1. solid solution of beryllium in cobalt at a temperature of 600 K: ML-r²SCAN ΔG_seg (bulk → GB) -0.32 eV
2. K4InAs2Cl in Pm, monoclinic: ML-r²SCAN formation energy per atom -0.98 eV per atom
3. Ti3H (titanium hydride) in R-3m, rhombohedral: ML-r²SCAN modulus of rigidity 44.0 GPa
4. Ti3Sn2Ga3 intermetallic in P6_3/mcm, hexagonal: ML-r2SCAN+rVV10 compression modulus 103 GPa
5. Al4GeO8 in P4_2/nnm, tetragonal, at 300 K: ML-r²SCAN lattice thermal conductivity without isotope scattering 33 W m⁻¹ K⁻¹
6. film of Ta2AlC(0001) on ZrSiO4(100): ML-r2SCAN+rVV10 with HSE06 band edges (remark: this method failed a lab check) n-type SBH 1.58 eV
7. Cs3Na3InF12 (cesium sodium indium fluoride) in R-3, rhombohedral: ML-r²SCAN electron effective mass m* 16.8 m0
8. a-Ge45Sb17Se38: ML-r2SCAN+rVV10 (remark: a learned potential made the glass) gravimetric density 5.10 g/cc
9. Pd7PtCu4 intermetallic in P-1, triclinic: ML-r²SCAN modulus of rigidity 52 GPa
10. columbite MgNb2O6, W_Nb center: ML-r2SCAN with HSE06 band edges (remark: further charges may be stable) (+1/0) donor level above the valence band 3.92 eV
11. La2Ag4MnGa3 in P-4m2: ML-r²SCAN estimated band gap 0.00 eV
12. interface between TiZn2 and GaN(10-10): ML-r²SCAN interface energy 0.44 J/m²